Output of a DFT surrogate for possibly hypothetical materials (not calculations)

- cubic SrF2 (111)/monoclinic TiS3 (001) interface: ML-r2SCAN+rVV10 with HSE06 band edges valence band lineup (SrF2 measured from TiS3) -3.5 eV
- BiTiAsO5 [Cc, monoclinic]: ML-DFT-HSE06 estimated band gap Eg 3.6 eV
- Sr7ZnIr8F48 [P1]: ML-DFT-HSE06 estimated band gap Eg 1.6 eV
- ZrS3 monolayer supported on VTe2: ML-r2SCAN+rVV10 with HSE06 band edges (remark: this method failed a lab check) n-type barrier height 0.3 eV